Q: What does ML-r²SCAN+rVV10 with HSE06 band edges give for a tetragonal germanium dioxide (110)/tetragonal tin dioxide (110) junction, coincidence cell 2?
A: The valence band discontinuity ΔEv (positive if higher in the film) is 0.09 eV.

Q: What does ML-r²SCAN+rVV10 with HSE06 band edges give for a cubic potassium selenide (110)/hexagonal molybdenum diselenide (0001) junction?
A: The valence band discontinuity ΔEv (positive if higher in the film) is 0.20 eV.

Task: estimate the ML-r²SCAN+rVV10 with HSE06 band edges result for P-62m CaP(10-10) on P21/c TaON(111).
Answer: valence band discontinuity ΔEv (positive if higher in the film) 2.35 eV

Task: estimate the ML-r²SCAN+rVV10 with HSE06 band edges result for an ilmenite-type calcium stannate (10-14)/orthorhombic strontium carbonate (101) junction.
Answer: valence band discontinuity ΔEv (positive if higher in the film) -0.03 eV

Task: estimate the ML-r²SCAN+rVV10 with HSE06 band edges result for a cubic barium sulfide (100)/orthorhombic bismuth indate (100) junction.
Answer: valence band discontinuity ΔEv (positive if higher in the film) 0.63 eV

Task: estimate the ML-r²SCAN+rVV10 with HSE06 band edges result for a monoclinic lanthanum disilicate (011)/tetragonal copper gallium sulfide (110) junction, coincidence cell 2.
Answer: valence band discontinuity ΔEv (positive if higher in the film) -2.05 eV

Q: What does ML-r²SCAN+rVV10 with HSE06 band edges give for P4/nmm LaSF(001) on I41/a SrMoO4(101)?
A: The valence band discontinuity ΔEv (positive if higher in the film) is 1.35 eV.

Task: estimate the ML-r²SCAN+rVV10 with HSE06 band edges result for Pm-3m RbCaF3(100) on P21/c Pb2O3(10-1).
Answer: valence band discontinuity ΔEv (positive if higher in the film) -2.89 eV

Q: What does ML-r²SCAN+rVV10 with HSE06 band edges give for a tetragonal SmSF(001)/orthorhombic tantalum(V) nitride (001) junction (remark: 4f levels left out)?
A: The valence band discontinuity ΔEv (positive if higher in the film) is -1.32 eV.

Task: estimate the ML-r²SCAN+rVV10 with HSE06 band edges result for a stannite Cu2CdSnTe4(101)/hexagonal gallium nitride (10-10) junction.
Answer: valence band discontinuity ΔEv (positive if higher in the film) 1.70 eV

Task: estimate the ML-r²SCAN+rVV10 with HSE06 band edges result for an α-BiNbO4(010)/cubic gallium phosphide (100) junction.
Answer: valence band discontinuity ΔEv (positive if higher in the film) -2.38 eV

Task: estimate the ML-r²SCAN+rVV10 with HSE06 band edges result for a tetragonal tribarium silicate (001)/cubic silicon(100) junction.
Answer: valence band discontinuity ΔEv (positive if higher in the film) -1.61 eV

Task: estimate the ML-r²SCAN+rVV10 with HSE06 band edges result for a palmierite-type barium orthovanadate (0001)/pyrochlore lanthanum zirconate (110) junction.
Answer: valence band discontinuity ΔEv (positive if higher in the film) -0.24 eV

Q: What does ML-r²SCAN+rVV10 with HSE06 band edges give for Fm-3m K2S(111) on R-3m KYS2(0001)?
A: The valence band discontinuity ΔEv (positive if higher in the film) is 0.55 eV.

Task: estimate the ML-r²SCAN+rVV10 with HSE06 band edges result for a cubic zinc selenide (110)/trigonal boron oxide (01-11) junction.
Answer: valence band discontinuity ΔEv (positive if higher in the film) 3.52 eV

Q: What does ML-r²SCAN+rVV10 with HSE06 band edges give for a trigonal BaMg2Sb2(10-11)/tetragonal copper indium sulfide (101) junction?
A: The valence band discontinuity ΔEv (positive if higher in the film) is 0.80 eV.

Q: What does ML-r²SCAN+rVV10 with HSE06 band edges give for P21/c SrNb2O6(010) on Pnma Bi2S3(100)?
A: The valence band discontinuity ΔEv (positive if higher in the film) is -1.83 eV.

Q: What does ML-r²SCAN+rVV10 with HSE06 band edges give for an orthorhombic barium titanate (010)/Sr5Se4(001) (Cmce) junction?
A: The valence band discontinuity ΔEv (positive if higher in the film) is -3.06 eV.

Task: estimate the ML-r²SCAN+rVV10 with HSE06 band edges result for a tetragonal magnesium fluoride (100)/zinc-blende zinc telluride (110) junction.
Answer: valence band discontinuity ΔEv (positive if higher in the film) -6.23 eV

Q: What does ML-r²SCAN+rVV10 with HSE06 band edges give for a hexagonal InGaO3(11-20)/cubic silicon(100) junction?
A: The valence band discontinuity ΔEv (positive if higher in the film) is -3.04 eV.

Q: What does ML-r²SCAN+rVV10 with HSE06 band edges give for a rhombohedral GST124(0001)/hafnium oxide (011) (Pbca) junction?
A: The valence band discontinuity ΔEv (positive if higher in the film) is 2.57 eV.

Q: What does ML-r²SCAN+rVV10 with HSE06 band edges give for P21/m HfS3(001) on R-3c GaF3(01-12)?
A: The valence band discontinuity ΔEv (positive if higher in the film) is 6.11 eV.

Task: estimate the ML-r²SCAN+rVV10 with HSE06 band edges result for R-3c Al2O3(01-12) on P4/nmm SnO(001).
Answer: valence band discontinuity ΔEv (positive if higher in the film) -3.63 eV

Q: What does ML-r²SCAN+rVV10 with HSE06 band edges give for a tetragonal zinc germanium phosphide (110)/zinc-blende aluminum antimonide (110) junction, coincidence cell 2?
A: The valence band discontinuity ΔEv (positive if higher in the film) is -0.12 eV.